{"compound": "amorphous Al2Ba2O5 on InGaSb2", "method": "ML-r2SCAN with hybrid band edges", "remark": "a learned potential made the glass; this method failed a lab check", "conduction-band offset ΔEc (Al2Ba2O5 minus InGaSb2) [eV]": 2.8}